# ML estimates for materials that may not exist (not first-principles results)

Nb4VSe8 in P63/mmc by ML-PBEsol → shear modulus G 56 GPa
orthorhombic silicon disulfide (010)/tetragonal copper gallium diselenide (101) interface by ML-r2SCAN+rVV10 with HSE06 band edges → valence-band edge of SiS2 above that of CuGaSe2 -1.64 eV
orthorhombic Ag3AsS4 in Pmn21 by ML-r2SCAN → electron effective mass m* 0.202 m_0
Cs2OsF6 in P-3m1 by ML-HSE06 → predicted band gap 2.31 eV
tin in copper at 500 K by ML-r2SCAN → grain-boundary segregation free energy ΔG_seg -0.62 eV
monoclinic Sr2YAg5S6(001) in C2/m, from the bulk band edges by ML-HSE06 → ionization potential 5.55 eV
InGaSb (In fraction 0.125)–In0.6875Ga0.3125As0.3125P0.6875 heterointerface, coherently strained to (001)-oriented InP by ML-HSE06 + spin-orbit coupling (remark: this method failed a lab check) → conduction-band edge of In0.6875Ga0.3125As0.3125P0.6875 above that of In0.125Ga0.875Sb -0.51 eV
orthorhombic Rb2Se3(010) with a cubic ZrIr3(100) overlayer by ML-r2SCAN+rVV10 (remark: this method failed a lab check) → work of separation (WoS) 2.27 J m-2
CsBi3Se5 in Pnma by ML-GW (G0W0@r2SCAN) → predicted band gap 1.56 eV
Fm-3m YN(100) on I-4 ZnGa2S4(100) by ML-r2SCAN+rVV10 with HSE06 band edges → valence-band edge of YN above that of ZnGa2S4 2.80 eV
CaNiBN in P4/nmm by ML-r2SCAN+rVV10 → shear modulus G 83 GPa
triclinic Ba4SrP4PdF4 in P-1 by ML-r2SCAN (remark: without LO-TO splitting) → highest Γ-point phonon frequency 414 1/cm